Predictions of a model fitted to DFT for possibly hypothetical materials (not first-principles results):

ScLiFr2F6 in #225, V_Sc^{0} center, scandium-rich environment by ML-r2SCAN -> formation energy 16.07 eV
Sr2SnVO6 in P21/c, neutral O vacancy, O-rich by ML-r2SCAN -> formation energy 4.29 eV
Al2TeSe2 in #109, V_Al^{0} center, aluminum-rich environment by ML-r2SCAN -> formation energy 3.80 eV
Ce5NaS8 in #82, V_Ce^{0} center, cerium-rich environment by ML-r2SCAN+rVV10 -> formation energy 5.12 eV
Sn3SrBa4O12 in #229, V_O^{0} center, oxygen-rich environment by ML-r2SCAN -> formation energy -0.29 eV
Ga2CuPdLa in #119, V_Pd^{0} center, palladium-rich environment by ML-r2SCAN -> formation energy 1.71 eV
Sn3Ni4Sc9N4 in #65, V_N^{0} center, nitrogen-rich environment by ML-r2SCAN -> formation energy 4.29 eV
ZrNiO3 in #14, V_O^{0} center, oxygen-rich environment by ML-r2SCAN -> formation energy 5.27 eV